compound & functional & remark & work of separation [J m-2] \\
\hline
2L-NiAsS3 & ML-r2SCAN+rVV10 & this method failed a lab check & 0.30 \\